Machine-learning estimates, not calculations

| Compound | Space group | Case | Method | Result |
|---|---|---|---|---|
| 3C-SiC | F-43m | 1NN complex of Ti at a site normally held by C with the Sb_C substitutional defect | ML-HSE06 | fixed-charge binding energy for Sb_C(+1) + Ti_C(0) → Sb_C–Ti_C(+1) 0.11 eV |
| ferroelectric orthorhombic HfO2 | - | As on O's site next to Lu on Hf's site | ML-predicted HSE06 | binding energy associated with As_O(+1) + Lu_Hf(-1) → As_O–Lu_Hf(0) 0.37 eV |
| α-GaN | - | B_Ga-Co_i pair | estimated HSE06 | binding energy (attraction positive) for B_Ga(0) + Co_i(+2) → B_Ga–Co_i(+2) 0.95 eV |
| α-Al2O3 | - | Ge replacing an Al atom next to a W_Al substitution | surrogate HSE06 | binding energy of the +2 complex -0.35 eV |